# Machine-learning estimates for materials that may not exist

Within ML-r2SCAN+rVV10, monoclinic MgCd₃Sn₄P₆N₂ (space group No. 5) (remark: without LO-TO splitting) is found to have a highest zone-center phonon of 579 cm⁻¹. amorphous (SiO₂)₀.₆₁₁(Y₂O₃)₀.₁₉₈(MgO)₀.₁₉₂ was studied in ML-HSE06 (remark: a learned potential made the glass), where its predicted gap with tail states equals 5.66 eV. the diamond(001)–PdGe interface was studied in ML-r²SCAN, where its interface energy equals 4.37 J/m². Within ML-r2SCAN+rVV10, bilayer Mg3Ge2O5(OH)4 (group 185) (remark: this method failed a lab check) is found to have a work of separation of 0.348 J/m². triclinic scandium oxyfluoride (ScOF) (space group No. 1) was studied in ML-r²SCAN, where its electron effective mass equals 4.7 electron masses. amorphous Ta₃₁B₂₆Se₄₃ (at.%) was studied in ML-r²SCAN (remark: a learned potential made the glass), where its formation energy equals -0.57 eV/atom. Within ML-r²SCAN, amorphous Zr74Ir19Si7 (remark: a learned potential made the glass; the modulus is about 15% above a fully relaxed glass's) is found to have a Young's modulus of 88 GPa. In(101) on top of Na₃OCl(100) was studied in ML-r2SCAN+rVV10 with HSE06 band edges (remark: this method failed a lab check), where its electron barrier equals 0.52 eV. A dilute Nb solute in Co (space group Fm-3m) was studied in ML-r²SCAN, where its heat of solution from its element equals 0.07 eV. Within ML-HSE06, amorphous (SiO₂)₀.₆₇₅(La₂O₃)₀.₁₉₂(Al₂O₃)₀.₁₃₂ (remark: a learned potential made the glass) is found to have a predicted gap with tail states of 5.71 eV. the PbZrO₃/BaₓPb₁₋ₓZrO₃ (x = 0.5) heterojunction, coherently strained to (001)-oriented SrSnO₃ was studied in an ML model of a dielectric-dependent hybrid + spin-orbit coupling (remark: this method failed a lab check), where its electron barrier from the first layer into the second equals 0.42 eV. the LaGaO₃/LaAlₓY₁₋ₓO₃ (x = 0.5) heterojunction, coherently strained to (001)-oriented KTa₀.₂₅Nb₀.₇₅O₃ was studied in an ML model of a dielectric-dependent hybrid + spin-orbit coupling (remark: this method failed a lab check), where its electron barrier from the first layer into the second equals 1.22 eV. Within ML-r2SCAN+rVV10, amorphous (SiO₂)₀.₇₅₇(Bi₂O₃)₀.₁₃(HfO₂)₀.₁₁₃ (remark: a learned potential made the glass) is found to have a Young's modulus of 60 GPa. Cd3V2O8 (space group Pmc21) was studied in ML-HSE06, where its predicted band gap equals 4.31 eV. A (010) slab of orthorhombic Pr₂Fe₃ (space group No. 64) was studied in an ML model of the study of adsorption in HSE06+D4 (starting from r2SCAN's structures), where its adsorption energy of CO by HSE06+D4 equals -2.56 eV. monolayer PdS₂ supported on Ir(100) was studied in ML-r2SCAN+rVV10, where its unrelaxed work of separation equals 2.69 J/m².